Estimates, from a fitted model

# ML-estimated band gap [electron volts]; ML-estimated energy of formation [eV atom⁻¹]; ML-estimated mean atomic volume [Å^3]; ML-estimated bulk modulus K [GPa]; ML-estimated ε_0
Ca3GaSb3 is 0.71 -0.92 29.4 41.3 18.4
Sm0.6Fe5Eu2.4O12 is 1.88 -2.44 12.09 152 20.7
S0.01Te0.99 is 0.37 -0.02 34.1 19.3 38.9
K9Si2Sb3As6S28 is 2.14 -0.71 26.7 16.6 10.8
Cs3Bi1.79Sb0.21Br9 is 2.55 -1.35 38.5 12.7 12.0
NaTa2AsS10 is 1.91 -0.70 23.1 22.0 9.7
Na3Bi3Sb4Te12 is 0.28 -0.33 32.5 33.2 126
Hf0.98Cu0.02O2 is 5.45 -3.87 11.34 199 18.4